compound, symmetry, method, elastic stiffness C12 [GPa]
PtNiZn2Mg2, P-62m, ML-r²SCAN, 89
strontium cyanamide, Pnma, ML-r²SCAN, 37